Y4IrIn3 [P4/mmm]; ML-r²SCAN; ν 0.318
AgMg3Sb3 [R-3m]; ML-r2SCAN+rVV10; B 50 GPa
Sr4Sn3As10Rh3 [P3]; ML-r²SCAN; imaginary part of the interband dielectric function at 0.75 eV 12.3
TaSr2N3 [Fddd]; ML-r²SCAN; predicted direct gap Eg,dir with spin-orbit coupling included 2.44 eV
Zn2Au5Pt2 [Cm]; ML-r²SCAN; electronic DOS g(EF) 0.287 per eV per atom
SnZnF6 [R-3]; ML-r2SCAN shifted to the HSE06 gap; η_max of an ideal 0.5 μm thick solar cell (direct transitions only) 0.1 %
K2HCl [R-3m]; ML-r2SCAN+rVV10; conduction-band effective mass along c 0.67 m_e
Y2PdZn2 [C2/m]; ML-r²SCAN; solar absorptance of an opaque sample 35.3 %
Cs4BaF6 [R-3c]; ML-r2SCAN shifted to the HSE06 gap; absorption coefficient at 589 nm from direct transitions 0.0 per μm
YSrSbTe [R3m]; ML-r2SCAN+rVV10; hole effective mass along the c axis 0.62 m_e
Ge10H8MnN6O4Cr2 [P-1]; ML-r2SCAN+rVV10; centroid of the phonon DOS 635 cm⁻¹
Al2Zn9Y3 [Immm]; ML-r²SCAN; visible light transmission (VLT) through a 10 nm film 23.1 %